Surrogate-model predictions

## hafnon, HfSiO4, first-neighbour pair formed by Cd occupying one Hf site and Cd occupying one Hf site
ML-HSE06 results
remark: shallow levels aren't counted
depth of the -3/-4 level below the CBM: 5.06 eV

## crystalline InGaZnO4, with Ga and Zn ordered in rows, Se_O substitutional defect immediately neighbouring a vacant In site
estimated HSE06 results
remark: shallow levels aren't counted
distance of the -1/-3 level below the conduction band: 0.55 eV

## rhombohedral LaAlO3 (R-3c), calcium replacing a lanthanum atom next to substitutional lithium on the lanthanum sublattice
estimated HSE06 results
remark: shallow levels aren't counted
transition level below conduction band (+1/0): 4.94 eV

## cubic carbon (Fd3̄m), complex of substitutional hafnium and vanadium at an interstitial site
ML-estimated HSE06 results
remark: shallow levels aren't counted
transition level below conduction band (0/-1): 0.93 eV

## diamond-cubic Ge, Ni interstitial beside Zn at a Ge site
ML-predicted HSE06 results
remark: shallow levels aren't counted
distance of the 0/-1 level below the conduction band: 0.71 eV

## bixbyite In2O3, B_In-Na_In pair
estimated HSE06 results
remark: shallow levels aren't counted
ε(+1/0) measured down from the conduction band edge: 1.89 eV

## Hf0.5Zr0.5O2 in hafnia's polar orthorhombic form, with Hf and Zr in alternate (001) planes, Fe on Hf's site next to Mg on Hf's site
ML-estimated HSE06 results
remark: shallow levels aren't counted
ε(+2/+1) measured down from the conduction band edge: 5.08 eV

## wurtzite ZnO, Sb_Zn-V_Zn pair
ML-HSE06 results
remark: shallow levels aren't counted
depth of the +2/+1 level below the CBM: 2.42 eV